Properties predicted by machine learning for materials that may not exist (not simulated directly):

ML-HSE06 with spin–orbit coupling run on GaP/In0.0625Al0.9375As0.5P0.5 on GaP(110) (remark: this method failed a lab check) finished: hole barrier from GaP into In0.0625Al0.9375As0.5P0.5 = 0.07 eV